ML-r2SCAN and HSE06 gives V2ZnRuF10 (space group C2/c) a static relative permittivity of 6.05. ML-DFT (r2SCAN) predicts that CuSO4 (space group P-1) has a CBM effective mass of 18.9 m₀. ML-DFT (r2SCAN) predicts that the BCa2Ni9 (11-20) surface (space group P6/mmm) has a surface energy of 1.85 J/m². ML-r2SCAN and r2SCAN+rVV10 gives Cl4In4Ir3O10Sb (space group P2_1/c) a high-frequency dielectric constant of 5.71.